{"compound": "non-crystalline aluminum zirconium oxynitride (Al0.83Zr0.17O0.792N0.528)", "method": "ML-r²SCAN with HSE06's shift", "remark": "a learned potential made the glass; this method failed a lab check", "refractive index at 633 nm": 1.994}